# A fitted model's guesses for known or invented materials (not first-principles results)

Q: What does ML-r²SCAN give for a neutral silicon vacancy in elemental silicon [P6_3/mmc] (under silicon-rich conditions)?
A: The defect formation enthalpy ΔH_f is 3.9 eV.

Task: estimate the ML-r2SCAN+rVV10 result for Ga6Si5Se [C2/m].
Answer: free-carrier plasma frequency 2.9 eV

Q: What does ML-r2SCAN+rVV10 give for an Al(111) coating on Al-terminated 211 MAX-structured Ti2AlN(0001) (remark: this method failed a lab check)?
A: The work of separation (WoS) is 2.1 J/m².

Task: estimate the ML-r²SCAN result for Ta2V3Ga [P6_3/mmc].
Answer: predicted bandgap 0.0 eV

Q: What does ML-r²SCAN give for Mg2Ti2GaSn2As [P-3]?
A: The compression modulus is 73 GPa.

Q: What does ML-r²SCAN give for K2SbNbO6 [P4mm]?
A: The static relative permittivity is 22.

Q: What does ML-r2SCAN+rVV10 give for amorphous Sn63Al18Zn13Hf6 oxide (remark: a learned potential made the glass)?
A: The density ρ is 6.2 g/cm^3.

Q: What does ML-r2SCAN+rVV10 give for TiSiTe4 [Cmc21]?
A: The κ_L (avg., isotopically pure, 300 K, r2SCAN-BTE) is 4 W/m·K.

Task: estimate the ML-r²SCAN result for Er3Ru6Si2 [R-3m].
Answer: shear modulus μ 55 GPa

Task: estimate the ML-r²SCAN result for InAlP2(110) contacted by TiNi.
Answer: interfacial energy γ -0.1 J/m²

Q: What does ML-r2SCAN+rVV10 give for TlCuPaSe3 [Cmcm]?
A: The hole effective mass is 24 m0.

Q: What does ML-HSE06+SOC give for the AlAsP (12.5% P)/In0.1875Al0.125Ga0.6875P heterojunction, (001) orientation, at the in-plane lattice constant of InP (remark: this method failed a lab check)?
A: The conduction band offset ΔE_c (positive if lower in AlAs0.875P0.125) is 0.0 eV.

Q: What does ML-r2SCAN+rVV10 give for a Ni(111) coating on ζ-Fe2N-structured V2C(111) (remark: this method failed a lab check)?
A: The work of separation (WoS) is 4.0 J/m².

Q: What does ML-r²SCAN give for the BaTi2B2O8 (001) surface [P-1] (from the bulk band edges)?
A: The E_vac − E_VBM is 7.0 eV.

Q: What does ML-r²SCAN give for Zr3HgPbB4Bi [P3m1]?
A: The predicted bandgap is 0.0 eV.

Task: estimate the ML-HSE result for Ba2Sr2MnFeTa2O12 [C2/m].
Answer: predicted bandgap 2.3 eV

Task: estimate the ML-r²SCAN result for the Mo31Ga (331) surface [Fm-3m].
Answer: E_surf 3.1 J/m²

Task: estimate the ML-r2SCAN+rVV10 result for the (001) surface of Be2ScGaTe2Se2 [C2].
Answer: E_surf 0.5 J/m²

Task: estimate the ML-r2SCAN with HSE06 band edges result for iron replacing strontium in SrCaSn [Pnma] (remark: further charges may be stable).
Answer: acceptor ionization energy (0/-1) 0.5 eV

Task: estimate the ML-r2SCAN+U result for the AlMoF6 (111) surface [Fm-3m] (from the bulk band edges).
Answer: E_vac − E_VBM 8.2 eV

Task: estimate the ML model of the study of adsorption in HSE06 (starting from r2SCAN's structures) result for the (100) surface of Ba6Ca23 [Fm-3m].
Answer: HSE06 ΔE_ads(H) -0.8 eV

Task: estimate the ML-r²SCAN result for Ge(111) contacted by TaRh3.
Answer: interfacial energy γ 0.5 J/m²

Q: What does ML-r²SCAN give for Mg2Be3Hg3S8 [Cmmm]?
A: The predicted bandgap is 2.0 eV.

Q: What does ML-r2SCAN+D3 give for Te0.6Al0.15Ga0.14As0.11 glass (remark: a learned potential made the glass)?
A: The formation energy is -0.2 eV atom⁻¹.

Task: estimate the ML-r2SCAN+rVV10 result for Fm-3m ZrO2(111) grown on I-42d AgGaTe2(101) (remark: this method failed a lab check).
Answer: work of interfacial separation 0.4 J/m²

Task: estimate the ML-r2SCAN+rVV10 result for As0.34Sb0.26Si0.2Se0.2 glass (remark: a learned potential made the glass).
Answer: formation energy 0.0 eV atom⁻¹

Q: What does ML-r²SCAN give for the LaCa3H8 (110) surface [Pm-3m]?
A: The E_surf is 0.7 J/m².

Task: estimate the ML-r2SCAN+rVV10 result for Pt3Hf2SnS12 [C2/m].
Answer: m_e* 0.7 m0

Q: What does ML-HSE06+SOC give for the ZnCdSe (50% Zn)/GaAsP (37.5% P) heterojunction, (001) orientation, at the in-plane lattice constant of InP (remark: this method failed a lab check)?
A: The conduction band offset ΔE_c (positive if lower in Zn0.5Cd0.5Se) is 0.2 eV.

Task: estimate the ML-RPBE result for the (0001) surface of YRhGe2 [P-3].
Answer: ΔE_O (RPBE) -0.7 eV

Task: estimate the ML-HSE result for ordered Sb2Se2.5S0.5 [P-1].
Answer: electronic dielectric constant 12

Task: estimate the ML-r²SCAN result for VMoTeSe [P-6m2].
Answer: free-carrier plasma frequency 1.9 eV